At the ML-DFT-r2SCAN level, MoAgSe2 in P6_3/mmc, #194 shows a B0 of 76 GPa. According to ML-DFT-r2SCAN, Ir3CuMg3 in Cmmm, #65 has a B0 of 145 GPa.